Estimated by a model fitted to DFT

| Compound | Space group | System | Theory | Result |
|---|---|---|---|---|
| monoclinic Ga₂O₃ | - | Mn_Ga-Fᵢ pair | surrogate HSE06 | Eb (positive = bound) for Mn_Ga⁻¹ + Fᵢ⁻¹ -> (Mn_Ga-Fᵢ)⁻² -0.25 eV |
| bixbyite In2O3 | Ia-3 | Sr on In's site next to Zn on In's site | estimated HSE06 | Eb (positive = bound) for Sr_In⁻¹ + Zn_In⁻¹ -> (Sr_In-Zn_In)⁻² -0.23 eV |
| baddeleyite-type HfO₂ | - | K_Hf-Sn_Hf pair | ML-estimated HSE06 | Eb (positive = bound) for neutral defects 0.58 eV |
| 4H-SiC | - | complex of interstitial vanadium and interstitial vanadium | ML-HSE06 | Eb (positive = bound) for Fermi level at the valence band maximum -1.86 eV |
| sapphire (Al₂O₃) | - | F_O-Cuᵢ pair | ML-estimated HSE06 | Eb (positive = bound) for neutral defects 3.06 eV |
| GaN | - | Na_Ga-Sn_Ga pair | ML-estimated HSE06 | Eb (positive = bound) for Na_Ga⁻² + Sn_Ga⁺¹ -> (Na_Ga-Sn_Ga)⁻¹ 0.91 eV |
| A-La₂O₃ | - | F_O-P_O pair | ML-predicted HSE06 | Eb (positive = bound) for F_O⁺¹ + P_O⁺¹ -> (F_O-P_O)⁺² 0.07 eV |
| wurtzite AlN | P63mc | Lu on Al's site next to interstitial N | estimated HSE06 | Eb (positive = bound) for Lu_Al⁰ + Nᵢ⁺³ -> (Lu_Al-Nᵢ)⁺³ 0.17 eV |
| InGaZnO₄ | P2/m | Si_Ga-Ta_Zn pair, an ordered alloy | ML-predicted HSE06 | Eb (positive = bound) for Si_Ga⁺¹ + Ta_Zn⁺² -> (Si_Ga-Ta_Zn)⁺³ -0.48 eV |
| Si | - | Crᵢ-Nᵢ pair | ML-HSE06 | Eb (positive = bound) for Crᵢ⁺¹ + Nᵢ⁻¹ -> (Crᵢ-Nᵢ)⁰ 1.89 eV |
| GaAs | - | Ba_Ga-Hᵢ pair | ML-estimated HSE06 | Eb (positive = bound) for neutral defects 1.96 eV |
| diamond-cubic Ge | Fd-3m | interstitial H next to interstitial K | ML-estimated HSE06 | Eb (positive = bound) for Fermi level in the middle of the gap 0.67 eV |
| molybdenite (MoS₂) | P6₃/mmc | Si_Mo-Cᵢ pair | ML-estimated HSE06 | Eb (positive = bound) for Si_Mo⁻² + Cᵢ⁺¹ -> (Si_Mo-Cᵢ)⁻¹ 2.37 eV |
| C | Fd-3m | Au on C's site next to Ge on C's site | ML-HSE06 | Eb (positive = bound) for neutral defects 1.23 eV |
| CuAu-I ordered In₀.₅Ga₀.₅As | P4̄m2 | Coᵢ-Hᵢ pair, an ordered alloy | ML-predicted HSE06 | Eb (positive = bound) for neutral defects 0.04 eV |